# Properties predicted by machine learning for possibly hypothetical materials (not calculations)

Crystal  Symmetry  Theory  Valence spin splitting coefficient α [eV Å]
monoclinic Ag$_{3}$AlSe$_{3}$  P2$_{1}$/c  ML-r²SCAN with spin–orbit coupling  0.000
FeHF2  R-3m  ML-r²SCAN with spin–orbit coupling  0.000
RbMgYH6  Imma  ML-r²SCAN with spin–orbit coupling  0.000
orthorhombic K$_{2}$LiSb  Cmcm  ML-r²SCAN with spin–orbit coupling  0.000
monoclinic K$_{2}$TlInBr$_{4}$  P2/m  ML-r²SCAN with spin–orbit coupling  0.000
orthorhombic K$_{2}$PdS$_{2}$  Immm  ML-r²SCAN with spin–orbit coupling  0.000
InGa(PO4)2  C2/m  ML-r²SCAN with spin–orbit coupling  0.000
monoclinic RbPb$_{2}$P$_{5}$O$_{15}$  Pc  ML-r²SCAN with spin–orbit coupling  0.063
Sr2CaP2  P-3m1  ML-r²SCAN with spin–orbit coupling  0.000
rhombohedral Sr$_{2}$BiIrO$_{6}$  R$\bar{3}$  ML-r²SCAN with spin–orbit coupling  0.000
AcWO4Br  C2/m  ML-r²SCAN with spin–orbit coupling  0.000
tetragonal SiF$_{4}$  I4/mmm  ML-r²SCAN with spin–orbit coupling  0.000